Surrogate-model predictions for real and hypothetical materials (not calculations)

When RaSb2MnSe5 (I4/mcm) is calculated with ML-r²SCAN+rVV10 shifted to the HSE06 gap, the ordinary refractive index at 589 nm is 4.32. When La2CrMnO6 (R-3) is calculated with ML-r²SCAN+U shifted to the HSE06 gap, the ordinary refractive index at 589 nm is 2.49. When CdBaTe2 (I-42d) is calculated with ML-r²SCAN+rVV10 shifted to the HSE06 gap, the ordinary refractive index at 589 nm is 2.98. We ran ML-r²SCAN shifted to the HSE06 gap on YIn(PSe4)2 (I-4m2) and found that its ordinary refractive index at 589 nm is 2.83. We ran ML-r²SCAN shifted to the HSE06 gap + spin-orbit coupling on MgIrTlH6 (P312) and found that its ordinary refractive index at 589 nm is 2.39. When Ag2CuVTe4 (P-42m) is calculated with ML-r²SCAN+rVV10 shifted to the HSE06 gap, the ordinary refractive index at 589 nm is 3.68. When Na2SrV4O12 (P4/nbm) is calculated with ML-r²SCAN shifted to the HSE06 gap, the ordinary refractive index at 589 nm is 1.95. We ran ML-r²SCAN shifted to the HSE06 gap on TlBSe2 (I-42d) and found that its ordinary refractive index at 589 nm is 3.32. We ran ML-r²SCAN shifted to the HSE06 gap on PbFCl-type EuIF and found that its ordinary refractive index at 589 nm is 1.99. When CsCuHgF6 (P312) is calculated with ML-r²SCAN shifted to the HSE06 gap, the ordinary refractive index at 589 nm is 1.63. When NaHgNbSe4 (I-4) is calculated with ML-r²SCAN+rVV10 shifted to the HSE06 gap, the ordinary refractive index at 589 nm is 3.21. We ran ML-r²SCAN shifted to the HSE06 gap + spin-orbit coupling on Pb7Cl2F12 (P-6) and found that its ordinary refractive index at 589 nm is 2.00.